Learned estimates of DFT results for materials that may not exist:

| Formula | Symmetry | System | Method | Remark | Result |
|---|---|---|---|---|---|
| Cu2CdCaS4 | I-42m, No. 121 | Cu vacancy hopping, ion charge: 1, path: the easiest | ML-r2SCAN on a learned potential's paths | - | diffusion energy barrier 0.67 eV |
| NiZrF6(01-12) | R-3, No. 148 | - | ML-r2SCAN+U | - | ionization energy 9.13 eV |
| CaZn2P2 | P-3m1, No. 164 | - | ML-r2SCAN | - | optical dielectric constant 9.6 |
| Co15Si7PO32 | P-6m2, No. 187 | - | ML-HSE06 | - | estimated E_gap 3.16 eV |
| amorphous SiO2/HfO2 with an oxide layer of 50% Dy and 50% Li | - | - | ML-r2SCAN | a learned potential made the glass; this method failed a lab check; the HfO2 is largely crystalline | ΔVth -0.677 V |
| Nb3Pb/aluminum nitride (000-1) Schottky contact | - | - | ML-r2SCAN | - | interfacial energy γ 2.00 J/m² |
| In0.4375Al0.5Ga0.0625P/AlAsP (P content 68.75%) heterojunction grown on GaAs(001) | - | - | ML-HSE06 + SOC | this method failed a lab check | CBM of AlAs0.3125P0.6875 relative to In0.4375Al0.5Ga0.0625P -0.30 eV |
| Cr solute in Ag at 400 K | - | - | ML-r2SCAN | - | free energy of grain boundary segregation -0.04 eV |